Learned estimates of DFT results for materials that may not exist (not first-principles results).

[ML-r²SCAN] CaHfTiO5 (C2/c): gap slope with pressure = 11 meV/GPa
[ML-r²SCAN] PdNi₃Se₆ (R3): elastic constant (C11) = 140 GPa
[ML-r²SCAN] CoK₂TlO₂ (I4/mmm): lead of parallel spins over the best other order = -21 meV per magnetic atom
[ML-vdW-DF-cx] Sc3VC8 (P4/nmm): largest atomic moment = 0.51 μB
[ML-r²SCAN+rVV10 and r²SCAN] HoCsTe₂ (P6₃/mmc): hole polaron binding = 32 meV
[ML-r²SCAN] Zn₄Pt₃AgCa₂ (P4̄m2): elastic constant (C12) = 71 GPa
[ML-r²SCAN+U shifted to the HSE06 gap] VSc₂Na₃O₆ (P1̄): direct absorption at 589 nm = 0.0 per μm
[ML-r²SCAN+U and HSE06] As3O7 (C2/c): strongest infrared line's intensity = 1310 km/mol
[ML-r²SCAN] PtPd₃ (Cmmm): hydrostatic bulk modulus = 204 GPa
[ML-r²SCAN] Ni₂CoLa (R3̄m): interband ε2 (1.5 eV) = 27.0
[ML-HSE06] GaB₄P₄N (R3): predicted least direct gap = 2.26 eV
[ML-r²SCAN+rVV10] Sr2CaInN (P4/mmm): net magnetic moment = 0.001 μB per atom
[ML-r²SCAN] Ba5Ca12In2GaIr2Pd2 (P31m): resistivity times mean free path along worst axis = 56 ×10⁻¹⁶ Ω m²
[ML-r²SCAN+U and HSE06] CaBFeCoO₆ (Pc): strongest infrared line's intensity = 1696 km/mol
[ML-r²SCAN] CrAlCuO₄ (C2/c): hole mass (along c) = 2.90 m_e
[ML-r²SCAN] Au₂Sr₈P (C2/m): Debye temperature = 141 K
[ML-r²SCAN+rVV10] Rb₄As₂S₅ (Cm), for T = 300 K: four phonon percent of heat carrying phonons scattering = 17.3
[ML-r²SCAN] CaMgGa2Si2 (P-3m1): interband ε2 (1 eV) = 17.8
[ML-r²SCAN] Ba2DyNbO6 (P21/c), neutral O vacancy, O-rich: unrelaxed formation energy = 7.0 eV
[ML-r²SCAN] CuCo₄Y₂P₃ (P4̄m2): interband ε2 (0.5 eV) = 46
[ML-r²SCAN] Bi₂O₆Te (Ccce): vibrational free energy (1000 K) = -275 meV/atom
[ML-r²SCAN] LaRh4O8 (R-3m): permittivity at 633 nm (ε2) = 0.7
[ML-HSE06] AlGeO₃ (P3̄1m), carbon dopant on an oxygen site (remark: further charges may be stable): transition level below conduction band (+1/0) = 3.41 eV
[ML-r²SCAN and HSE06] BaNiSnAs2O8 (Cc): elastic constant (C12) = 48 GPa